Estimates, from a fitted model

The ML-estimated c lattice parameter of Sc2SeO2 (P63/mmc) is roughly 10.48 ångströms.

Figure 3. Structure of Mn8Co [I4/mmm], whose ML-estimated specific electrical resistance is 247 μΩ-cm.

The ML-estimated elastic stiffness c_11 of KCsCl2 is 36 GPa (room temperature).